Rough figures, taken from calculations and perturbed at random

Formula; Symmetry; System; Method; Result
monoclinic HfO2; P21/c; Nb_Hf-V_O complex; approximate HSE06; binding energy of the complex formed via Nb_Hf(+1) + v_O(+1) → Nb_Hf–v_O(+2) 0.28 eV
wurtzite GaN; P63mc; H interstitial and Si at a site normally held by Ga side by side; approximate HSE06; binding energy (positive if they attract) (Si_Ga(+1) + H_i(+1) → Si_Ga–H_i(+2)) -0.53 eV